Machine-learning estimates, not calculations

{"compound": "body-centered cubic K(100)/orthorhombic SrH₂(100)", "method": "estimated r²SCAN+rVV10", "remark": "this method failed a lab check: work of separation", "work of separation [J/m²]": 0.3}
{"compound": "tetragonal FePd(001)/orthorhombic SiS₂(100)", "method": "estimated r²SCAN+rVV10", "remark": "this method failed a lab check: work of separation", "work of separation [J/m²]": 1}
{"compound": "interface between Re(0001) and Sn-terminated orthorhombic perovskite-structured SrSnO₃(010)", "method": "estimated r²SCAN+rVV10", "remark": "this method failed a lab check: a work of adhesion's change between two substrates", "work of separation [J/m²]": 2.4}
{"compound": "tetragonal MnIr(112)/hexagonal Hf₅Ge₃(101̄0)", "method": "estimated r²SCAN+rVV10", "work of separation [J/m²]": 4.5}
{"compound": "C49 ZrSi₂(010)/cubic Cs₂PbCl₆(100)", "method": "estimated r²SCAN+rVV10", "remark": "this method failed a lab check: work of separation", "work of separation [J/m²]": 0.6}
{"compound": "interface between Sc(0001) and C-terminated ζ-Fe2N-structured W₂C(110)", "method": "estimated r²SCAN+rVV10", "remark": "this method has passed no lab check, and failed one on pairs that react", "work of separation [J/m²]": 4.2}
{"compound": "tetragonal Nb₄N₅(100)/hexagonal GaS(0001)", "method": "estimated r²SCAN+rVV10", "remark": "this method failed a lab check: work of separation", "work of separation [J/m²]": 0.6}
{"compound": "rhombohedral InF₃(011̄2)/cubic SrCl₂(111)", "method": "estimated r²SCAN+rVV10", "work of separation [J/m²]": 0.8}
{"compound": "cubic Co₂MnSi(110)/body-centered cubic W(111)", "method": "estimated r²SCAN+rVV10", "work of separation [J/m²]": 4.4}
{"compound": "P63/mmc Ti2InN(0001) on Pm-3m ErMg(111)", "method": "estimated r²SCAN+rVV10", "work of separation [J/m²]": 3.3}
{"compound": "B3 AlSb(110)/orthorhombic perovskite GdGaO₃(100)", "method": "estimated r²SCAN+rVV10", "work of separation [J/m²]": 0.9}
{"compound": "I41md NbP(103) on Cmcm ZrSi2(021)", "method": "estimated r²SCAN+rVV10", "work of separation [J/m²]": 2.2}
{"compound": "P-42m AgIn5Se8(001) on R-3m SrCN2(01-12)", "method": "estimated r²SCAN+rVV10", "work of separation [J/m²]": 0.4}
{"compound": "tetragonal MoSi₂(110)/L12 ThRh₃(111)", "method": "estimated r²SCAN+rVV10", "work of separation [J/m²]": 3.9}
{"compound": "CsCl-type HoMg(110)/orthorhombic Nb₂B₃(010)", "method": "estimated r²SCAN+rVV10", "work of separation [J/m²]": 3.2}
{"compound": "Cmcm FeAl6(001) on Pbam Y4C5(010)", "method": "estimated r²SCAN+rVV10", "work of separation [J/m²]": 2.7}